ML-r2SCAN gives Tb2ZrO5 in Pnma an effective mass of electrons of 0.9 mₑ.